Sn(100)/C-terminated antiperovskite-type Ti3AlC(001) interface | ML-r2SCAN+rVV10 (remark: this method failed a lab check) | work of separation W_sep: 1.85 J m-2
In(101)/fluorite-type BaF2(111) interface | ML-r2SCAN+rVV10 (remark: this method failed a lab check) | work of separation W_sep: 0.33 J m-2
RuAl(110)/tugarinovite-type MoO2(010) interface | ML-r2SCAN+rVV10 (remark: this method failed a lab check) | work of separation W_sep: 2.11 J m-2
Re(0001) on CaCO3(10−14) (calcite structure) | ML-r2SCAN+rVV10 (remark: this method failed a lab check) | work of separation W_sep: 0.81 J m-2
Pb(111)/In2O3(110) (bixbyite type) interface | ML-r2SCAN+rVV10 (remark: this method failed a lab check) | work of separation W_sep: 0.99 J m-2
Bi(0001)/fluorite-type CeO2(111) interface | ML-r2SCAN+rVV10 (remark: this method failed a lab check) | work of separation W_sep: 0.38 J m-2
Pt(001)/monoclinic tungsten trioxide-type WO3(−101) interface | ML-r2SCAN+rVV10 (remark: this method failed a lab check) | work of separation W_sep: 0.58 J m-2
Ru(0001)/spinel-type ZnAl2O4(001) interface | ML-r2SCAN+rVV10 (remark: this method failed a lab check) | work of separation W_sep: 1.18 J m-2
Tl(0001)/Li-terminated γ-LiAlO2-type LiAlO2(101) interface | ML-r2SCAN+rVV10 (remark: this method failed a lab check) | work of separation W_sep: 0.39 J m-2
Pt(001)/rutile-type SnO2(110) interface | ML-r2SCAN+rVV10 (remark: this method failed a lab check) | work of separation W_sep: 1.74 J m-2
Al3Sc(111)/monoclinic tungsten trioxide-type WO3(010) interface | ML-r2SCAN+rVV10 (remark: this method failed a lab check) | work of separation W_sep: 1.74 J m-2
Pt(111) on CeO2(111) (fluorite structure) | ML-r2SCAN+rVV10 (remark: this method failed a lab check) | work of separation W_sep: 1.41 J m-2